Machine-learning estimates, not calculations

ML-r2SCAN+rVV10 predicts that orthorhombic Nb2C (100)/α-Pt2Si (100) has a work of separation of 3.36 J/m².
ML-r2SCAN+rVV10 gives tetragonal ScVO4 (101)/cubic Ge (100) a work of separation of 0.62 J/m².
ML-r2SCAN+rVV10 predicts that cubic YPd3 (100)/tetragonal TiAl (110) has a work of separation of 4.85 J/m².
ML-r2SCAN+rVV10 predicts that monoclinic Co2Al9 (101)/hexagonal Hf (10-11) has a work of separation of 3.77 J/m².